Rough figures, taken from calculations and perturbed at random

[approximate r2SCAN] garnet Y3Al5O12 (Ia-3d), v(O)-mediated S(O) diffusion, charge state +2: 3D migration barrier = 2.42 eV
[approximate r2SCAN] α-quartz silicon(IV) oxide (P3_221), v(O)-mediated F(O) diffusion, charge state +1 (remark: r2SCAN's barrier changed by +0.31 eV from the smaller supercell to the larger, so it may not be converged in the cell's size; The r2SCAN search in 72 sites also met a path whose top is at only about 4.1 eV; At the highest saddle the closed shell isn't the lowest electronic state): 3D migration barrier = 4.69 eV
[approximate r2SCAN] corundum aluminum(III) oxide (R-3c), interstitial vanadium diffusion, charge state +2, unpaired electrons: 3: migration barrier along [0 0 1] = 3.69 eV
[approximate r2SCAN] ZnS (F-43m), Si migration by the interstitial mechanism, zinc-blende, charge 0 (remark: At the highest saddle the closed shell isn't the lowest electronic state): 3D migration barrier = 0.96 eV
[approximate HSE06] zinc-blende ZnSe (F-43m), interstitial S (S(i)) diffusion, charge state 0: 3D migration barrier = 0.55 eV
[approximate r2SCAN] ZnO (P63mc), Ge migration by the interstitial mechanism, wurtzite, charge +4 (remark: In r2SCAN a form with the displaced host atom further from the guest, or the host further rearranged, lies up to 0.5 eV below the lowest compact form): ΔE_m for migration in the (0 0 1) plane = 1.55 eV
[approximate HSE06] bixbyite yttrium sesquioxide (Ia-3), v(O)-mediated C(O) diffusion, charge state -2 (remark: At the highest saddle the closed shell isn't the lowest electronic state): 3D migration barrier = 2.15 eV
[approximate r2SCAN] zircon-type ZrSiO4 (I4_1/amd), interstitial Li (Li(i)) diffusion, charge state +1: migration barrier along [0 0 1] = 0.28 eV
[approximate HSE06] β-trisilicon tetranitride (P6_3/m), v(N)-mediated P(N) diffusion, charge state +1 (remark: At the highest saddle the closed shell isn't the lowest electronic state): migration barrier along [0 0 1] = 5.61 eV
[approximate r2SCAN] hcp cobalt metal (P6_3/mmc), v(Co)-mediated Sn(Co) diffusion: 3D migration barrier = 0.57 eV
[approximate r2SCAN] hexagonal lanthanum sesquioxide (P-3m1), v(La)-mediated B(La) diffusion, charge state -3: ΔE_m for migration in the (0 0 1) plane = 1.87 eV
[approximate r2SCAN] bcc columbium (Im-3m), v(Nb)-mediated Re(Nb) diffusion: 3D migration barrier = 1.67 eV
[approximate r2SCAN] wurtzite aluminium nitride (P6_3mc), v(Al)-mediated Sc(Al) diffusion, charge state -3: ΔE_m for migration in the (0 0 1) plane = 2.45 eV
[approximate r2SCAN] BAs (F-43m), Mg migration by the interstitial mechanism, zinc-blende, charge +2: 3D migration barrier = 1.93 eV
[approximate r2SCAN] wurtzite gallium mononitride (P6_3mc), interstitial H (H(i)) diffusion, charge state +1: ΔE_m for migration in the (0 0 1) plane = 0.81 eV
[approximate r2SCAN] WC-type tantalum(III) nitride (P-6m2), v(Ta)-mediated Ti(Ta) diffusion: ΔE_m for migration in the (0 0 1) plane = 3.61 eV